Co₂Cr₃S in Pm, no. 6
functional: ML-r²SCAN
elastic stiffness constant C44: 73 GPa

Ca₅Ga₂Sn₅ in Pmmm, no. 47
functional: ML-r²SCAN
elastic stiffness constant C44: 24 GPa